Machine-learning estimates, not calculations

estimated HSE06 predicts that a nearest-neighbor Mg_Zr–W_Zr pair in monoclinic ZrO2 has a pairing energy (positive if bound) for Mg_Zr²⁻ + W_Zr⁰ -> (Mg_Zr-W_Zr)²⁻ of 0.13 eV.
estimated HSE06 predicts that a nearest-neighbor S_C–Zn_C pair in C (space group Fd-3m, No. 227) has a pairing energy (positive if bound) for S_C⁺ + Zn_C²⁻ -> (S_C-Zn_C)⁻ of 3.3 eV.
ML-estimated HSE06 gives N on Si's site next to Te on N's site in Si2N2O (space group Cmc21) a pairing energy (positive if bound) for EF = Ev + Eg/2 of 3.16 eV.
ML-HSE06 predicts that a nearest-neighbor Ti_Hf–W_Hf pair in polar orthorhombic HfO2 (space group Pca21, No. 29) has a pairing energy (positive if bound) for neutral pair from neutral constituents of 0.13 eV.
estimated HSE06 gives Mo on B's site next to O on N's site in h-BN (space group P63/mmc) a pairing energy (positive if bound) for neutral pair from neutral constituents of 3.24 eV.
ML-predicted HSE06 predicts that O on C's site next to Ru on C's site in 4H-SiC (space group P63mc) has a pairing energy (positive if bound) for n-type limit, EF = Ec of 1.35 eV.
surrogate HSE06 gives a nearest-neighbor Cd_Ga–H_i pair in zincblende GaSb a pairing energy (positive if bound) for neutral pair from neutral constituents of 1.28 eV.
ML-HSE06 predicts that a nearest-neighbor Ba_Si–O_i pair in alpha-quartz SiO2 has a pairing energy (positive if bound) for neutral pair from neutral constituents of 2.65 eV.
ML-estimated HSE06 gives Br on N's site next to Sc on Si's site in beta-Si3N4 (space group P63/m) a pairing energy (positive if bound) for p-type limit, EF = Ev of 1.23 eV.
ML-estimated HSE06 predicts that interstitial F next to interstitial Li in diamond cubic Si (space group Fd-3m) has a pairing energy (positive if bound) for p-type limit, EF = Ev of -0.14 eV.
ML-predicted HSE06 gives a nearest-neighbor S_Ge–Te_Ge pair in alpha-Ge a pairing energy (positive if bound) for S_Ge⁰ + Te_Ge²⁺ + 2 e⁻ -> (S_Ge-Te_Ge)⁰ of 1.67 eV.
ML-estimated HSE06 gives P on O's site next to interstitial Li in rutile GeO2 (space group P42/mnm) a pairing energy (positive if bound) for P_O⁺ + Li_i⁺ -> (P_O-Li_i)²⁺ of 0.07 eV.
ML-HSE06 gives P on O's site next to Te on O's site in alpha-Al2O3 (space group R-3c) a pairing energy (positive if bound) for n-type limit, EF = Ec of 0.6 eV.
estimated HSE06 gives a nearest-neighbor B_Mg–Zn_Mg pair in B1 MgO a pairing energy (positive if bound) for B_Mg⁻ + Zn_Mg⁻ -> (B_Mg-Zn_Mg)²⁻ of 1.24 eV.
surrogate HSE06 predicts that a nearest-neighbor As_Zn–Ge_In pair in InGaZnO4 (space group P2/m, No. 10) (an ordered alloy) has a pairing energy (positive if bound) for As_Zn²⁺ + Ge_In⁺ -> (As_Zn-Ge_In)³⁺ of -0.54 eV.
surrogate HSE06 gives a nearest-neighbor Na_Zn–Te_S pair in sphalerite (ZnS) a pairing energy (positive if bound) for n-type limit, EF = Ec of 0.06 eV.
ML-predicted HSE06 predicts that a nearest-neighbor F_N–V_N pair in hexagonal GaN has a pairing energy (positive if bound) for F_N⁰ + V_N⁺ -> (F_N-V_N)⁺ of 0.74 eV.
estimated HSE06 predicts that a nearest-neighbor Ga_Zr–Mn_Zr pair in HfZrO4 (space group Pc, No. 7) (an ordered alloy) has a pairing energy (positive if bound) for Ga_Zr⁻ + Mn_Zr⁺ -> (Ga_Zr-Mn_Zr)⁰ of 0.42 eV.
ML-predicted HSE06 predicts that S on O's site next to Y on In's site in bixbyite In2O3 (space group Ia-3) has a pairing energy (positive if bound) for S_O⁶⁺ + Y_In⁰ -> (S_O-Y_In)⁶⁺ of 0.08 eV.
estimated HSE06 gives a nearest-neighbor Hf_Ga–Y_Ga pair in β-Ga2O3 (space group C2/m, No. 12) a pairing energy (positive if bound) for Hf_Ga⁺ + Y_Ga⁰ -> (Hf_Ga-Y_Ga)⁺ of 0.07 eV.
estimated HSE06 gives a nearest-neighbor As_P–K_Ga pair in 3C-GaP a pairing energy (positive if bound) for neutral pair from neutral constituents of 0.24 eV.
ML-HSE06 gives Be on La's site next to F on O's site in rhombohedral LaAlO3 (space group R-3c) a pairing energy (positive if bound) for Be_La²⁺ + F_O⁺ -> (Be_La-F_O)³⁺ of 0.19 eV.